Estimates, from a fitted model

Input parameters for Zn$_{0.96}$Ge$_{1.04}$N$_2$: ML-estimated photoemission threshold = 6.98 electron volts